Surrogate-model predictions

Task: estimate the surrogate r2SCAN+rVV10 result for TiGa₃(001) (I4/mmm) on a PtSe₂(0001) (P3̄m1) substrate.
Answer: work of separation 1.44 J/m²

Task: estimate the surrogate r2SCAN+rVV10 result for Pm-3m CoGa(110) on Cmcm ZrSi2(021).
Answer: work of separation 3.01 J/m²

Task: estimate the surrogate r2SCAN+rVV10 result for ScNiSb(110) (F4̄3m) on a BaZrN₂(001) (P4/nmm) substrate.
Answer: work of separation 1.2 J/m²

Task: estimate the surrogate r2SCAN+rVV10 result for Ti(0001) (P6₃/mmc) on a CuAu(001) (P4/mmm) substrate.
Answer: work of separation 4.05 J/m²